Within ML-r²SCAN+rVV10, Ba<sub>6</sub>BiSe<sub>4</sub> [Cmcm] is found to have an E<sub>form</sub> of -2.0 eV atom⁻¹.
Nb<sub>2</sub>CuAl<sub>3</sub> [P6<sub>3</sub>/mmc] was studied in ML-r²SCAN, where its ρ(300 K) equals 23 micro-ohm cm.
Pt2Sn3 on diamond(001) was studied in ML-r²SCAN with HSE06 band edges (remark: this method failed a lab check), where its Φ<sub>Bn</sub> equals 4.6 eV.
Within ML-r²SCAN, a (111)-oriented La<sub>2</sub>TlTe surface [Fm-3m] is found to have an E<sub>surf</sub> of 0.6 J/m2.